Values estimated by a neural network for materials that may not exist.

[ML-r2SCAN on a learned potential's paths] CdAl2B3 in P-3m1, #164, V_{Cd} migration, path: the easiest: migration barrier = 0.57 eV
[ML-HSE06 on a learned potential's paths] Ba3In2O6 in I4/mmm, #139, V_{Ba} migration, ion charge: 2, path: the easiest: migration barrier = 1.14 eV